* LaH2/AlN(000-1) interface: ML-r2SCAN with HSE06 band edges (remark: this method failed a lab check) n-type Schottky barrier height 2.71 eV